Estimates from a network trained on simulations for materials that may not exist:

compound, symmetry, theory, remark, result
Ba₀.₅Sr₀.₅HfO₃/KTa₀.₅Nb₀.₅O₃ heterojunction on KNb₀.₅Sb₀.₅O₃(001), -, an ML model of a dielectric-dependent hybrid with spin–orbit coupling, this method failed a lab check, conduction band offset (KTa₀.₅Nb₀.₅O₃ relative to Ba₀.₅Sr₀.₅HfO₃) -2.41 eV
Li₃Ta₃W₂Fe₅Ge₅, No. 5, ML-DFT (r2SCAN), -, heat of formation -0.16 eV atom⁻¹
W(110) on a MoB(110) substrate, -, ML-r²SCAN+rVV10, this method failed a lab check, reversible work per unit area to separate the interface into two free surfaces 4.93 J m-2
SnVO₄, No. 109, ML-r²SCAN and HSE06, -, high-frequency relative permittivity 5.55